Estimated by a model fitted to DFT

bixbyite In2O3 (space group Ia-3), N on O's site next to Ta on In's site by ML-predicted HSE06 (remark: shallow levels aren't counted) => E(+6/+5) − E_VBM 0.51 eV
2H-WS2 (space group P63/mmc), 1NN complex of one Hf atom in place of a host W atom with a single Ag atom replacing W by ML-estimated HSE06 (remark: shallow levels aren't counted) => E(0/-1) − E_VBM 0.09 eV